Fm-3m Pt(111) on Fm-3m SrSe(100) | ML-r2SCAN+rVV10 (remark: this method failed a lab check) | work of separation W_sep 1.41 J/m2
orthorhombic Li₄Hf₈Zr₃P₄N₈ [Pmmm] | ML-DFT (r2SCAN) | plasma energy ħω_p (r2SCAN) 3.70 eV
tetragonal Rb₂BiF₅ [P4/mmm] | ML-r2SCAN+U | estimated band gap 4.46 eV
Th2Ru2In [P4/mbm] | ML-DFT (r2SCAN) | B_0 112 GPa
Ti2NiPdGe2 [Pm], (111) surface, from the bulk band edges | ML-DFT (r2SCAN) | ionization potential 4.52 eV
tetragonal BaCN₂ [P4/nmm], (101) facet, from the bulk band edges | ML-hybrid DFT (HSE06) | ionization potential 4.51 eV
In0.5Ga0.5P0.875Sb0.125/Zn0.125Cd0.875S0.25Se0.75 on Zn0.25Mg0.75Se(110) | ML-HSE06 + SOC (remark: this method failed a lab check) | E_c(second layer) - E_c(first layer) -0.26 eV
CoNb/amorphous HfO₂ stack | ML-DFT (r2SCAN) (remark: a learned potential made the glass; this method failed a lab check) | effective work function of the metal on the dielectric 3.82 eV
cubic YP(100)/hexagonal CaP(101̄0) interface | ML-r2SCAN+rVV10 (remark: this method failed a lab check) | work of separation W_sep 1.12 J/m2
Al8CdHgO14 [P41], interstitial Cl | an ML model of the study of a defect (r2SCAN, against HSE06's band edges) (remark: further charges may be stable) | ΔH_f of the defect at E_F = E_VBM + E_g/2 in its most favorable growth limit 6.01 eV
interface between Sb(0001) and WO₃(010) (monoclinic tungsten trioxide structure) | ML-r2SCAN+rVV10 with HSE06 band edges | E_c − E_F at the interface 0.17 eV
I4/mcm W5Si3(110) on P-3m1 SnS2(0001) | ML-r2SCAN+rVV10 with HSE06 band edges (remark: this method failed a lab check) | E_c − E_F at the interface 0.65 eV